Output of a DFT surrogate.

According to ML-r²SCAN+rVV10, the (101) surface of CdSiAs2 in I-42d (from the bulk band edges) has an ionization potential (IP) of 4.69 eV.
According to ML-r²SCAN, a neutral vacancy on the Ni sublattice in NiSiTe in R-3m (Ni-rich limit) has a defect formation energy of 2.03 eV.
According to an ML model of a dielectric-dependent hybrid with spin–orbit coupling, the β-ScGaO<sub>3</sub>/β-Al<sub>0.25</sub>In<sub>0.25</sub>Ga<sub>1.5</sub>O<sub>3</sub> interface, coherently strained to (001)-oriented β-Al<sub>0.75</sub>Ga<sub>1.25</sub>O<sub>3</sub> (remark: this method failed a lab check) has a conduction band offset (β-Al<sub>0.25</sub>In<sub>0.25</sub>Ga<sub>1.5</sub>O<sub>3</sub> relative to β-ScGaO<sub>3</sub>) of -1.14 eV.
According to ML-r²SCAN, YCu<sub>2</sub>Ni<sub>2</sub>Ge<sub>2</sub>As in Cmcm has a predicted band-gap energy of 0.00 eV.
At the ML-r²SCAN+rVV10 level, AlBiSe in Cm (for T = 300 K) shows an isotopically pure lattice thermal conductivity of 3.4 W/m·K.
At the ML model of a dielectric-dependent hybrid with spin–orbit coupling level, LaScO3/SrSnO3 on LSAT(001) (remark: this method failed a lab check) shows a valence band offset (LaScO<sub>3</sub> relative to SrSnO<sub>3</sub>) of 0.88 eV.
At the ML-r²SCAN+rVV10 level, AgAlO<sub>2</sub> in I-42d (remark: without LO-TO splitting) shows a highest phonon wavenumber at q = 0 (without LO–TO splitting) of 807 cm^-1.
At the ML-r²SCAN with HSE06 band edges level, F vacancy in YOF in R-3m (in the growth that favours it most) (remark: further charges may be stable) shows a formation energy with the Fermi level at midgap of -1.29 eV.
At the ML-r²SCAN level, SrNiGe3 in I4mm shows a compression modulus of 83 GPa.
At the ML-r²SCAN+U level, NiAuF5 in C2/c shows an effective mass of a hole (m*<sub>h</sub>) of 6.1 m₀.
According to ML-RPBE, a CrTi<sub>6</sub>S<sub>12</sub>(111) slab in C2/m has an energy of adsorption of OOH (GGA-RPBE) of 3.25 eV.
At the ML-r²SCAN level, Tm4Ti6ZnO19 in C2/c shows a shear elastic modulus of 81 GPa.